Estimates for ideal, clean interfaces

surrogate r²SCAN+rVV10 gives I4/mmm Pt2Si(101) on Pnnm RuAs2(010) (remark: this method failed a lab check: work of separation) a work of separation of 1.88 J/m².